{"formula": "Al0.9375Ga0.0625P/InAs0.75P0.25 on GaAs(001)", "xc": "ML-HSE06 with spin–orbit coupling", "remark": "this method failed a lab check", "conduction band step from Al0.9375Ga0.0625P to InAs0.75P0.25 [eV]": -0.24}